ML-r²SCAN predicts that a neutral S vacancy in Ag3SbS3 [P212121] (S-rich) has a formation energy E_f of 1.49 eV.